Estimated by a model fitted to DFT

With estimated r²SCAN, we obtain for vacancy-assisted diffusion of substitutional Te on O sites in θ-Al2O3 (singly positive) a migration barrier of 3.71 eV. Calculations on W substituting for Ga adjacent to O substituting for N (W_Ga–O_N) in wurtzite GaN in P63mc with estimated HSE yield a binding energy of the complex for O_N (q = +1) + W_Ga (q = +3) → (O_N-W_Ga) (q = +4) (energy cost of separating the pair) of -2.09 eV. Calculations on a Hf-site vacancy adjacent to P substituting for O (V_Hf–P_O) in o-HfO2 in Pca21 with ML-predicted HSE yield a binding energy of the complex for Fermi level at the conduction band minimum (energy cost of separating the pair) of 0.12 eV. Calculations on Cl in an interstitial position adjacent to substitutional Ge (Cl_i–Ge_Si) in diamond cubic Si with surrogate HSE yield a binding energy of the complex for Fermi level at the valence band maximum (energy cost of separating the pair) of -0.05 eV. With ML-estimated r²SCAN, we obtain for Cu hopping between interstitial positions in α-quartz GeO2 (net charge 0) a migration barrier of 0.25 eV.